Approximate values: calculated results with some random noise added.

For the conduction band lineup (Cd0.9375Mg0.0625Se measured from CdS0.5Se0.25Te0.25) of the CdS0.5Se0.25Te0.25/CdMgSe (Cd content 93.75%) interface on ZnTe(001), approximate HSE06 with spin–orbit coupling yields about -0.04 eV.
The table lists the approximate HSE06 with spin–orbit coupling conduction band lineup (CdTe measured from Hg0.5Zn0.5Te) for Hg0.5Zn0.5Te/CdTe on CdTe(001) as about 0.46 eV.
With exchange and correlation described by approximate HSE06 with spin–orbit coupling, the conduction band lineup (Si0.625Ge0.375 measured from Si0.90625Sn0.09375) for the SiSn (Sn content 9.375%)/SiGe (Ge content 37.5%) interface on Si(001) is 0.06 eV.
Within approximate HSE06 with spin–orbit coupling, the conduction band lineup (GaAs0.8125Sb0.1875 measured from AlAs) for the AlAs/GaAsSb (Sb content 18.75%) interface on GaAs0.8125Sb0.1875(001) comes to -0.21 eV.
Note that the approximate HSE06 with spin–orbit coupling conduction band lineup (In0.8125Ga0.1875As0.1875P0.8125 measured from In0.5625Al0.4375As) for the InAlAs (In content 56.25%)/In0.8125Ga0.1875As0.1875P0.8125 interface on InP(110) is -0.37 eV.
The conduction band lineup (Al0.3125Ga0.6875As measured from GaAs) that approximate HSE06 with spin–orbit coupling assigns to the GaAs/AlGaAs (Al content 31.25%) interface on GaAs(001) is about 0.0 eV.
Our approximate HSE06 with spin–orbit coupling estimate of the conduction band lineup (In0.3125Al0.3125Ga0.375As0.125P0.875 measured from AlAs0.8125P0.1875) for the AlAsP (P content 18.75%)/In0.3125Al0.3125Ga0.375As0.125P0.875 interface on GaAs0.8125P0.1875(001) is 0.13 eV.
For the conduction band lineup (In0.4375Ga0.5625P measured from AlAs0.9375P0.0625) for AlAs0.9375P0.0625/In0.4375Ga0.5625P on GaAs(001), the approximate HSE06 with spin–orbit coupling value is about 0.00 eV.
Result for Ba0.5Sr0.5HfO3/PbSnO3 on PbSnO3(001) (remark: this method failed a lab check: barrier for electrons), approximate dielectric-dependent hybrid with spin–orbit coupling level, conduction band lineup (PbSnO3 measured from Ba0.5Sr0.5HfO3): -2.21 eV.
Note on the La0.5Bi0.5InO3/Ba0.5Pb0.5ZrO3 interface on Ba0.5Pb0.5ZrO3(001) (remark: this method failed a lab check: barrier for electrons): conduction band lineup (Ba0.5Pb0.5ZrO3 measured from La0.5Bi0.5InO3) with approximate dielectric-dependent hybrid with spin–orbit coupling is about 0.19 eV.
Approximate HSE06 with spin–orbit coupling predicts the conduction band lineup (Al0.375Ga0.625As measured from In0.1875Al0.8125As) for the InAlAs (In content 18.75%)/AlGaAs (Al content 37.5%) interface on In0.1875Al0.8125As(001) to be about 0.1 eV.
In this work, the conduction band lineup (In0.1875Al0.6875Ga0.125Sb measured from In0.5Al0.5Sb) for In0.5Al0.5Sb/In0.1875Al0.6875Ga0.125Sb on In0.5625Ga0.4375Sb(001) at the approximate HSE06 with spin–orbit coupling level is about 0.1 eV.
Question: For the In0.5625Al0.4375As0.375P0.625/In0.5625Ga0.4375As0.3125P0.6875 interface on GaAs(001), what is the conduction band lineup (In0.5625Ga0.4375As0.3125P0.6875 measured from In0.5625Al0.4375As0.375P0.625) in approximate HSE06 with spin–orbit coupling? Answer: -0.22 eV.
